Surrogate-model predictions for possibly hypothetical materials (not simulated directly)

## Cs4HfO4 (I4/m)
ML-HSE06 hybrid DFT results
estimated E<sub>g</sub>^dir: 4.33 eV

## ScMnMgO<sub>4</sub> (P4<sub>3</sub>)
ML-HSE06 hybrid DFT results
estimated E<sub>g</sub>^dir: 2.93 eV

## Na<sub>2</sub>B<sub>3</sub>H<sub>9</sub>S<sub>2</sub>O<sub>4</sub> (P2<sub>1</sub>/c)
ML-HSE06 hybrid DFT results
estimated E<sub>g</sub>^dir: 5.51 eV

## ZnMg<sub>3</sub>Te<sub>4</sub> (P-43m)
ML-r²SCAN+rVV10 results
estimated E<sub>g</sub>^dir: 2.42 eV

## RhPrS<sub>3</sub> (R-3)
ML-r²SCAN+rVV10 results
remark: 4f levels left out
estimated E<sub>g</sub>^dir: 1.16 eV

## ScF<sub>3</sub> (Pmm2)
ML-GW (G₀W₀@r²SCAN) results
estimated E<sub>g</sub>^dir: 9.52 eV

## Cd<sub>2</sub>SO<sub>6</sub>Ag<sub>2</sub> (C2/c)
ML-HSE06 hybrid DFT results
estimated E<sub>g</sub>^dir: 2.40 eV

## RbCO (I4/mmm)
ML-r2SCAN meta-GGA results
estimated E<sub>g</sub>^dir: 2.89 eV

## GeSb2Se7 (P-1)
ML-r²SCAN+rVV10 results
estimated E<sub>g</sub>^dir: 1.31 eV

## NiMg<sub>8</sub>H<sub>16</sub>N<sub>4</sub>O<sub>19</sub> (P4bm)
ML-r²SCAN+U+rVV10 results
estimated E<sub>g</sub>^dir: 2.37 eV

## Ba<sub>8</sub>Rb<sub>2</sub>Si<sub>3</sub>As<sub>2</sub> (R-3m)
ML-r2SCAN meta-GGA results
estimated E<sub>g</sub>^dir: 0.56 eV

## Dy2Be3W2O12 (I41/acd)
ML-HSE06 hybrid DFT results
remark: 4f levels left out
estimated E<sub>g</sub>^dir: 4.57 eV